Wherever a method is named below, the value is a machine-learned estimate of what it would give, not a calculation or measurement. Some random noise has been added.

With exchange and correlation described by estimated r2SCAN, the segregation energy (best interface site versus semiconductor bulk, negative values favour pile-up) for the copper interstitial where HfTiO4 meets Si(001) (remark: an idealized interface; a learned potential made the glass) is -0.3 eV.
Density functional theory with estimated r2SCAN puts the relaxed work of adhesion for an overlayer of Bi(0001) on RuB2(110) with chromium at a dose of 9.9e14 cm^-2 at the buried interface (remark: not checked against measurements) at 1.85 J/m^2.
Entry for the In(101)/tetragonal zirconia-structured ZrO2(101) interface with zirconium impurities at 2.6e14 cm⁻² (remark: this method failed a lab check: a work of adhesion's change between two substrates): estimated r²SCAN+rVV10 work of separation after relaxation = 1.09 J/m^2.
Estimated HSE06 | the O_Ge–Li_Si complex in zinc blende Si₀.₅Ge₀.₅ (chemically ordered alloy) | pair binding energy (positive = bound) for neutral defects | 2.2 eV
Result for an interstitial boron atom at the SiGe(001) face beneath a layer of Ga (remark: an idealized interface), estimated r2SCAN level, segregation energy (final minus initial energy as the dopant leaves the semiconductor interior for the best interface site): -3.2 eV.
As for TaN-terminated Ta2N(-12-11) coated with Sr(111), with magnesium impurities at 1.4e15 cm⁻² at the boundary (remark: not checked against measurements), the separation energy per unit area (after relaxation, impurity kept on the side that minimizes the energy) with estimated r2SCAN comes out at about 1.2 J/m^2.
For the work of separation after relaxation for the Ir(111)/CaWO4(001) interface with 1.1e15 boron atoms per square centimetre (remark: this method failed a lab check: a work of adhesion's change between two substrates), the estimated r²SCAN+rVV10 value is 1.16 J/m^2.
Applied to Pd(111) on baddeleyite-structured HfO2(111) with carbon impurities at 1.3e15 cm⁻² between them (remark: not checked against measurements), estimated r2SCAN gives the impurity-modified work of separation as 0.30 J/m^2.
For one sulfur atom in place of a host Ge atom in the interfacial region of TaNi2Ga (relaxed from COD 1522471)/Ge(001) (remark: an idealized interface), we find the estimated r2SCAN segregation energy to be about -1.8 eV.
The estimated r²SCAN+rVV10 data give the relaxed work of separation (cost per unit area of detaching the film, with the impurity on the more favourable face) for TiN(001)/tetragonal zirconia-structured HfO2(101) with carbon at a coverage of 0.50 ML between film and substrate (remark: this method failed a lab check: a work of adhesion's change between two substrates) as 0.7 J/m^2.
Estimated r²SCAN+rVV10 puts the interfacial work of separation (both surfaces relaxed, impurity retained by the one that binds it more strongly) for Ir(111) deposited over chlorine at an areal density of 10.4 nm^-2 on rock salt-structured TaN(001) (remark: this method has passed no lab check, and failed one on pairs that react) at 0.43 J/m^2.
In the estimated r²SCAN+rVV10 description of a layer of Sn(100) on a substrate of KCl(001) with a sheet density of 3.4e14 silicon atoms per cm² sandwiched between them (remark: this method failed a lab check: a work of adhesion's change between two substrates), the interfacial work of separation (both surfaces relaxed, impurity retained by the one that binds it more strongly) is 0.24 J/m^2.
